ML-HSE06 hybrid DFT gives Na2AgFeBr6 [Fm-3m] a predicted energy gap of 1.58 eV. ML-HSE06 hybrid DFT predicts that Ba4Si4Ge3 [P21] has a predicted energy gap of 0.69 eV. ML-HSE06 hybrid DFT predicts that CoMnSc2O6 [P31m] has a predicted energy gap of 2.49 eV. an ML model of an optimally tuned hybrid with spin-orbit coupling predicts that La2Y2Zr4S7O7 [Fd-3m] has a predicted energy gap of 2.79 eV. ML-G0W0 with spin-orbit coupling gives Sr3Ta3Be2In3O17 [P4/nmm] a predicted energy gap of 5.14 eV. ML-HSE06 hybrid DFT gives GeB3 [R3m] a predicted energy gap of 2.40 eV. ML-HSE06 hybrid DFT predicts that CsAlO2 [Fd-3m] has a predicted energy gap of 5.95 eV. ML-HSE06 hybrid DFT predicts that PrHfO3F [Fd-3m] (remark: 4f levels left out) has a predicted energy gap of 5.79 eV.